Machine-learning estimates for possibly hypothetical materials (not calculations).

tetragonal CsGe2Cl5 (space group I4/mcm) was studied in ML-r²SCAN+rVV10 shifted to the HSE06 gap, where its ordinary index no at 589 nm (E ⊥ c) equals 2.10. Within ML-r²SCAN+rVV10 and HSE06, triclinic C18H20CuN6O10 (space group P-1) is found to have a max. polar LO freq. of 3592 cm-1. Within ML-DFT-r2SCAN, orthorhombic Zr2Fe2Cu intermetallic (space group Immm) is found to have a net magnetic moment μ of 0.001 Bohr magnetons per atom. Within ML-r²SCAN+rVV10, rhombohedral BiSbSe3 (space group R3m) is found to have a transverse contraction ratio of 0.254.